Estimates, from a fitted model

For each compound: ML-estimated thermal conductivity [W/(m K)]; ML-estimated formation enthalpy per atom [eV/atom]; ML-estimated bulk modulus [GPa]; ML-estimated atomic volume [Å³/atom]; ML-estimated Debye temperature θ_D [K]
K3VS3.9Se0.1 (space group P-43m): 1.1 -1.28 19.6 28 208
RbYSe2: 2.4 -2.00 39.3 30 236
Zn2Ge0.12Si0.88: 5.1 -0.06 78 17.3 386
Fe2Ge2O7 (space group C2/m): 7.6 -1.80 144 11.6 520
SrFPbBiO3: 1.1 -2.09 40.1 18.1 214
Li3NbS3.45Se0.55: 1.4 -1.30 27.3 20 286
ZnSiRb2: 1.4 -0.12 15.6 37 163
MoPPt: 7.3 -0.52 239 14.1 319
Cd0.93Be0.07Te: 2.3 -0.49 43.1 32 163
Co2Al3Ge3H3O14: 3.4 -2.18 129 9.8 586
As3Ca4NaO12: 2.2 -2.52 81 13.5 453
CsTmTe2: 1.2 -1.57 29.7 38 162
Rb2InSb2: 0.9 -0.45 17.2 41 136
Cs2SnS2.9O0.1: 0.54 -1.18 16.5 35 140
Ba12La2Sb7: 0.58 -1.05 29.8 41 158
Cd0.7Mn0.3Te: 1.7 -0.50 38.1 33 157